compound & symmetry & case & functional & tensile surface stress τ averaged over in-plane directions [N/m] \\
\hline
TiV & P2_1/m & (10-1) slab & ML-r2SCAN & 1.06 \\